β-AlGaO3/β-Al1.5Ga0.5O3 on β-Ga2O3(001)
functional: an ML model of a dielectric-dependent hybrid + SOC
remark: this method failed a lab check
Ec(second layer) - Ec(first layer): 0.4 eV

interface of PbZrO3 with CaHfO3 on SrSnO3(001)
functional: an ML model of a dielectric-dependent hybrid + SOC
remark: this method failed a lab check
Ec(second layer) - Ec(first layer): 2.1 eV

interface of β-(Al0.625Ga0.375)2O3 with β-(In0.25Ga0.75)2O3 on β-Al0.5In0.5GaO3(−201)
functional: an ML model of a dielectric-dependent hybrid + SOC
remark: this method failed a lab check
Ec(second layer) - Ec(first layer): -1.0 eV

interface of β-AlGaO3 with β-Ga2O3 on β-Al1.5In0.5O3(010)
functional: an ML model of a dielectric-dependent hybrid + SOC
remark: this method failed a lab check
Ec(second layer) - Ec(first layer): -1.1 eV

interface of KNbO3 with LaAl0.5In0.5O3 on BiScO3(001)
functional: an ML model of a dielectric-dependent hybrid + SOC
remark: this method failed a lab check
Ec(second layer) - Ec(first layer): 3.1 eV

interface of β-AlGaO3 with β-(Al0.75In0.25)2O3 on β-Al0.75Ga1.25O3(001)
functional: an ML model of a dielectric-dependent hybrid + SOC
remark: this method failed a lab check
Ec(second layer) - Ec(first layer): -0.2 eV

LaYO3/PbHf0.25Ti0.75O3 on SrSnO3(001)
functional: an ML model of a dielectric-dependent hybrid + SOC
remark: this method failed a lab check
Ec(second layer) - Ec(first layer): -3.4 eV

interface of PbZr0.75Ti0.25O3 with Sr0.5Pb0.5ZrO3 on PbZrO3(001)
functional: an ML model of a dielectric-dependent hybrid + SOC
remark: this method failed a lab check
Ec(second layer) - Ec(first layer): 1.1 eV

interface of Ca0.5Pb0.5Hf0.5Ti0.5O3 with K0.5Ag0.5Ta0.5Nb0.5O3 on KTaO3(001)
functional: an ML model of a dielectric-dependent hybrid + SOC
remark: this method failed a lab check
Ec(second layer) - Ec(first layer): -1.0 eV

interface of LaScO3 with SrZr0.75Hf0.25O3 on BaTi0.25Ge0.75O3(001)
functional: an ML model of a dielectric-dependent hybrid + SOC
remark: this method failed a lab check
Ec(second layer) - Ec(first layer): -0.8 eV

interface of La0.5Bi0.5GaO3 with K0.5Na0.5NbO3 on LaGaO3(001)
functional: an ML model of a dielectric-dependent hybrid + SOC
remark: this method failed a lab check
Ec(second layer) - Ec(first layer): -1.6 eV

interface of BaTiO3 with SrZr0.25Ti0.75O3 on BaSn0.5Ti0.5O3(001)
functional: an ML model of a dielectric-dependent hybrid + SOC
remark: this method failed a lab check
Ec(second layer) - Ec(first layer): 0.2 eV

interface of β-(Al0.25Ga0.75)2O3 with β-AlIn0.5Ga0.5O3 on β-Al0.75In0.5Ga0.75O3(010)
functional: an ML model of a dielectric-dependent hybrid + SOC
remark: this method failed a lab check
Ec(second layer) - Ec(first layer): -0.3 eV

interface of KTa0.75Sb0.25O3 with PbTiO3 on YInO3(001)
functional: an ML model of a dielectric-dependent hybrid + SOC
remark: this method failed a lab check
Ec(second layer) - Ec(first layer): -0.3 eV

NaSbO3/K0.5Ag0.5Nb0.75Sb0.25O3 on AgNbO3(001)
functional: an ML model of a dielectric-dependent hybrid + SOC
remark: this method failed a lab check
Ec(second layer) - Ec(first layer): 0.6 eV

interface of PbZr0.25Ti0.75O3 with Sr0.5Pb0.5ZrO3 on SrSnO3(001)
functional: an ML model of a dielectric-dependent hybrid + SOC
remark: this method failed a lab check
Ec(second layer) - Ec(first layer): 1.7 eV

interface of KNb0.75Sb0.25O3 with KTaO3 on Y0.5Bi0.5ScO3(001)
functional: an ML model of a dielectric-dependent hybrid + SOC
remark: this method failed a lab check
Ec(second layer) - Ec(first layer): 0.6 eV

LaScO3/SrHfO3 on PrScO3(001)
functional: an ML model of a dielectric-dependent hybrid + SOC
remark: this method failed a lab check
Ec(second layer) - Ec(first layer): -0.4 eV

interface of BiGaO3 with KTaO3 on SrGeO3(001)
functional: an ML model of a dielectric-dependent hybrid + SOC
remark: this method failed a lab check
Ec(second layer) - Ec(first layer): -0.6 eV

interface of β-AlIn0.25Ga0.75O3 with β-(Al0.75Ga0.25)2O3 on β-Al1.5Ga0.5O3(−201)
functional: an ML model of a dielectric-dependent hybrid + SOC
remark: this method failed a lab check
Ec(second layer) - Ec(first layer): 0.7 eV

interface of LaScO3 with KTaO3 on SrTiO3(001)
functional: an ML model of a dielectric-dependent hybrid + SOC
remark: this method failed a lab check
Ec(second layer) - Ec(first layer): -2.7 eV

interface of SrHfO3 with SrSnO3 on Ba0.5Pb0.5TiO3(001)
functional: an ML model of a dielectric-dependent hybrid + SOC
remark: this method failed a lab check
Ec(second layer) - Ec(first layer): -2.1 eV

interface of KTa0.25Sb0.75O3 with LaAlO3 on KTa0.75Sb0.25O3(001)
functional: an ML model of a dielectric-dependent hybrid + SOC
remark: this method failed a lab check
Ec(second layer) - Ec(first layer): 2.8 eV

interface of LaSc0.75In0.25O3 with K0.5Na0.5NbO3 on KTa0.25Nb0.75O3(001)
functional: an ML model of a dielectric-dependent hybrid + SOC
remark: this method failed a lab check
Ec(second layer) - Ec(first layer): -3.4 eV

β-Ga2O3/β-Al0.25In0.5Ga1.25O3 on β-Al0.5Ga1.5O3(010)
functional: an ML model of a dielectric-dependent hybrid + SOC
remark: this method failed a lab check
Ec(second layer) - Ec(first layer): -0.4 eV

interface of β-(Al0.75In0.25)2O3 with β-(Al0.25Ga0.75)2O3 on β-Al0.25Ga1.75O3(010)
functional: an ML model of a dielectric-dependent hybrid + SOC
remark: this method failed a lab check
Ec(second layer) - Ec(first layer): -0.3 eV

interface of β-Al0.5In0.5GaO3 with β-AlGaO3 on β-Ga2O3(−201)
functional: an ML model of a dielectric-dependent hybrid + SOC
remark: this method failed a lab check
Ec(second layer) - Ec(first layer): 0.7 eV

interface of BiAl0.75Lu0.25O3 with Ba0.5Ca0.5Sn0.25Ge0.75O3 on SrTiO3(001)
functional: an ML model of a dielectric-dependent hybrid + SOC
remark: this method failed a lab check
Ec(second layer) - Ec(first layer): -1.3 eV

interface of β-Al0.75In0.25GaO3 with β-(Al0.75Ga0.25)2O3 on β-AlIn0.5Ga0.5O3(010)
functional: an ML model of a dielectric-dependent hybrid + SOC
remark: this method failed a lab check
Ec(second layer) - Ec(first layer): 0.9 eV

La0.5Bi0.5Ga0.5In0.5O3/AgTa0.25Nb0.75O3 on NaTaO3(001)
functional: an ML model of a dielectric-dependent hybrid + SOC
remark: this method failed a lab check
Ec(second layer) - Ec(first layer): -1.6 eV

interface of β-AlIn0.5Ga0.5O3 with β-AlIn0.25Ga0.75O3 on β-Al0.5Ga1.5O3(001)
functional: an ML model of a dielectric-dependent hybrid + SOC
remark: this method failed a lab check
Ec(second layer) - Ec(first layer): 0.5 eV

interface of β-AlIn0.25Ga0.75O3 with β-AlGaO3 on β-Al1.25In0.25Ga0.5O3(−201)
functional: an ML model of a dielectric-dependent hybrid + SOC
remark: this method failed a lab check
Ec(second layer) - Ec(first layer): 0.2 eV